Neural-network predictions for possibly hypothetical materials (not calculations)

We ran ML-r²SCAN+rVV10 with HSE06 band edges on a film of Ca(110) on InSb(110) (remark: this method failed a lab check) and found that its electron barrier is -0.31 eV.
We ran ML-r²SCAN+rVV10 with HSE06 band edges on a substitutional vanadium impurity at the Al site in silver indium aluminum telluride (Ag₂InAlTe₄) (I4̄, tetragonal) (Δμ at the growth limit of lowest defect ΔHf) (remark: further charges may be stable) and found that its formation energy with Fermi level in mid gap is 0.75 eV.
When LaSi₂P₂ (P3̄m1, trigonal) is calculated with ML-r²SCAN, quasi-harmonic to first order, the mean linear thermal expansion at 300 K by r2SCAN is 7.7 10⁻⁶/K.
We ran ML-r²SCAN with HSE06 band edges on Y₃Si₅/6H-SiC(0001̄) (remark: this method failed a lab check) and found that its electron barrier is 1.81 eV.
When barium lanthanum fluoride (Ba₂LaF₈) (I4/mmm, tetragonal) is calculated with ML-r²SCAN+rVV10, the formation energy is -3.83 eV per atom.
We ran ML-HSE06 + SOC on the In₀.₆₈₇₅Ga₀.₃₁₂₅As–In₀.₄₃₇₅Al₀.₅₆₂₅As heterointerface, pseudomorphic on InP(110) (remark: this method failed a lab check) and found that its electron barrier from the first layer into the second is 0.63 eV.
We ran ML-r²SCAN+rVV10 with HSE06 band edges on the Ba₂TiO₄(010)/CuRhO₂(101̄4) heterointerface and found that its valence offset (film less substrate) is -1.00 eV.
When the SiAs₂S₄ (112̄3) surface (R3̄m, rhombohedral) is calculated with ML-r²SCAN+rVV10, the surface energy is 0.20 J/m².
When OsBrCl (Pmn2₁, orthorhombic) is calculated with ML-r²SCAN+U+rVV10, the hole mass is 2.27 m_e.
We ran ML-HSE06 + SOC on the InAs₀.₅₆₂₅P₀.₄₃₇₅–In₀.₁₈₇₅Al₀.₈₁₂₅As₀.₅Sb₀.₅ heterointerface, pseudomorphic on GaSb(001) (remark: this method failed a lab check) and found that its electron barrier from the first layer into the second is 0.99 eV.
When the W-Rh compound WRh₃ (R3̄m, rhombohedral) is calculated with ML-r2SCAN, the resistivity at 300 K is 15.9 μΩ cm.
When Cr2Sn4As3Se3S16 (Cmcm) is calculated with ML-r2SCAN, the bulk modulus is 29.4 GPa.